crystalline AgTi gate on Al2O3 by ML-r2SCAN meta-GGA (remark: a learned potential made the glass; this method failed a lab check) => effective work function 3.82 eV
crystalline W3AlN4 gate on HfO2 by ML-r2SCAN meta-GGA (remark: a learned potential made the glass; this method failed a lab check) => effective work function 4.20 eV
VZn gate on Al2O3 by ML-r2SCAN meta-GGA (remark: a learned potential made the glass; this method failed a lab check) => effective work function 3.88 eV
crystalline MoAg gate on ZrO2 by ML-r2SCAN meta-GGA (remark: a learned potential made the glass; this method failed a lab check) => effective work function 3.91 eV